Predictions of a model fitted to DFT for real and hypothetical materials (not calculations):

ML-DFT-r2SCAN run on Ag2CdGeSeS3 (Cm, No. 8) (remark: without LO-TO splitting) finished: maximum zone-center phonon frequency (no LO-TO splitting) = 370 1/cm
ML-DFT-r2SCAN run on Y2LaAuO4 (P-6m2, No. 187) (remark: without LO-TO splitting) finished: maximum zone-center phonon frequency (no LO-TO splitting) = 589 1/cm
ML-r2SCAN+U run on Sc5O9 (P1, No. 1) (remark: without LO-TO splitting) finished: maximum zone-center phonon frequency (no LO-TO splitting) = 897 1/cm
ML-r2SCAN+rVV10 run on Cu2CrS4 (I-42m, No. 121) (remark: without LO-TO splitting) finished: maximum zone-center phonon frequency (no LO-TO splitting) = 481 1/cm
ML-r2SCANh run on K4AgF5 (I4/m, No. 87) (remark: without LO-TO splitting) finished: maximum zone-center phonon frequency (no LO-TO splitting) = 296 1/cm
ML-DFT-r2SCAN run on LiAlZn6Hg2P2S14 (P-4m2, No. 115) (remark: without LO-TO splitting) finished: maximum zone-center phonon frequency (no LO-TO splitting) = 528 1/cm
ML-DFT-r2SCAN run on BeCN2 (P21/c, No. 14) (remark: without LO-TO splitting) finished: maximum zone-center phonon frequency (no LO-TO splitting) = 1950 1/cm
ML-DFT-r2SCAN run on AgGaSe2 (I-42d, No. 122) (remark: without LO-TO splitting) finished: maximum zone-center phonon frequency (no LO-TO splitting) = 249 1/cm